Neural-network predictions for materials that may not exist (not first-principles results):

When RhInSe3 [Pnma] is calculated with ML-r2SCAN, the bulk elastic modulus is 34.7 GPa.